Surrogate-model predictions

formula; theory; remark; result
P4/nmm BiOF(001) on I4/mmm Ba2PbO4(001); estimated r²SCAN+rVV10; -; work of separation (WoS) 0.67 J/m2
cubic HfN (100) grown on cubic NaBr (100); estimated r²SCAN+rVV10; this method failed a lab check: work of separation; work of separation (WoS) 0.45 J/m2
Sr(001) on HfN(001) (rock salt structure); estimated r²SCAN+rVV10; this method has passed no lab check, and failed one on pairs that react; interfacial cleavage energy 1.05 J/m2
Na(110) on RhSi(110) (FeSi structure); estimated r²SCAN+rVV10; this method has passed no lab check, and failed one on pairs that react; interfacial cleavage energy 1.59 J/m2